{"compound": "Pm-3m TbMg(111) contact to P4_2/mnm MnO2(100)", "method": "ML-r2SCAN+rVV10 with HSE06 band edges", "remark": "this method failed a lab check; 4f levels left out", "φBn [eV]": 0.06}
{"compound": "Na2ZnSnS4", "space_group": "Pc", "system": "temperature: 300", "method": "ML-r2SCAN", "mean κ_lat at 300 K with no phonon–isotope scattering (r2SCAN phonon BTE) [W/mK]": 2.11}
{"compound": "Ba2SrAs2", "space_group": "P21/c", "system": "As vacancy", "method": "ML-r2SCAN with HSE06 band edges", "remark": "further charges may be stable", "(+/0) charge transition level above the VBM [eV]": 1.61}
{"compound": "Ca7Zn21CoCuS30", "space_group": "P-1", "method": "ML-r2SCAN", "ε∞": 5.60}
{"compound": "ZrNb8As3PRh3", "space_group": "Cmcm", "method": "ML-r2SCAN", "bulk modulus K [GPa]": 199}
{"compound": "SrRbAlBr6", "space_group": "P-31c", "method": "ML-r2SCAN", "electron effective mass m* [mₑ]": 0.50}
{"compound": "a-Al0.42La0.27Y0.24Si0.07O1.535", "method": "ML-r2SCAN", "remark": "a learned potential made the glass", "predicted electronic gap counting tail states [eV]": 4.22}
{"compound": "Ba2BiN2", "space_group": "R-3m", "method": "ML-r2SCAN", "shear elastic modulus [GPa]": 10.0}
{"compound": "Sn(100) on Ga2O3(11−20) (corundum structure)", "method": "ML-r2SCAN+rVV10 with HSE06 band edges", "φBn [eV]": 0.38}
{"compound": "amorphous Ge27Sb19S37As17", "method": "ML-r2SCAN+rVV10", "remark": "a learned potential made the glass", "Young's modulus of elasticity [GPa]": 30.0}
{"compound": "CuScHf3Ac4Te12", "space_group": "R3m", "method": "ML-r2SCAN+D4", "predicted E_gap [eV]": 0.00}
{"compound": "amorphous In66Ti34 oxide", "method": "ML-r2SCAN+rVV10", "remark": "a learned potential made the glass", "mass per unit volume [g/cm³]": 5.97}
{"compound": "SnNbSe2", "space_group": "P6_3/mmc", "method": "ML-r2SCAN", "remark": "without LO-TO splitting", "top zone-centre optical mode [cm⁻¹]": 291}
{"compound": "SrCa3Gd8N4O8", "space_group": "P-6m2", "system": "(11-22) surface", "method": "ML-r2SCAN+rVV10", "WF [eV]": 2.81}
{"compound": "Pm-3m TbMg(100) contact to I4/mmm Ba2PbO4(001)", "method": "ML-r2SCAN+rVV10 with HSE06 band edges", "remark": "this method failed a lab check; 4f levels left out", "φBn [eV]": -0.35}
{"compound": "β-In0.25Al0.75GaO3/β-Al0.75In0.5Ga0.75O3 heterojunction, strained to β-Ga2O3 (010)", "method": "an ML model of a dielectric-dependent hybrid + SOC", "remark": "this method failed a lab check", "conduction-band edge of β-Al0.75In0.5Ga0.75O3 above that of β-Al0.75In0.25GaO3 [eV]": -0.56}
{"compound": "CaMgBe2Te4", "space_group": "I-4", "system": "antisite Ca on the Be sublattice", "method": "ML-HSE06", "remark": "further charges may be stable", "(+/0) charge transition level above the VBM [eV]": 0.02}
{"compound": "amorphous SiO2/HfO2 with an oxide layer of 50% B and 50% Ta", "method": "ML-r2SCAN", "remark": "a learned potential made the glass; this method failed a lab check; the HfO2 is largely crystalline", "threshold voltage shift [V]": -0.218}
{"compound": "ScFe2B2C", "space_group": "I4/mmm", "system": "one carbon and one boron atom with their lattice sites swapped, charge: 0", "method": "ML-r2SCAN", "total energy change on exchanging the positions of two nearby atoms [eV]": 0.87}
{"compound": "Cr(110)–TaSi2(0001) (C40 structure) interface", "method": "ML-r2SCAN+rVV10", "remark": "this method failed a lab check", "ideal work of separation [J m⁻²]": 4.57}
{"compound": "film of Pnma GeS(001) on Cmc2_1 BaZnF4(110)", "method": "ML-r2SCAN+rVV10", "remark": "this method failed a lab check", "ideal work of separation [J m⁻²]": 0.38}
{"compound": "C24H32N6NiO12", "space_group": "P-1", "method": "ML-r2SCAN+rVV10", "mh [mₑ]": 14.5}
{"compound": "(001) BaTeO3 surface", "space_group": "Pnma", "method": "ML-RPBE", "RPBE Ead(OOH) [eV]": 4.39}
{"compound": "SrMg2As2", "space_group": "P-3m1", "system": "substitutional Sn impurity at the Mg site, in the growth that favours it most", "method": "ML-r2SCAN with HSE06 band edges", "remark": "further charges may be stable", "E_form (EF at midgap) [eV]": 1.06}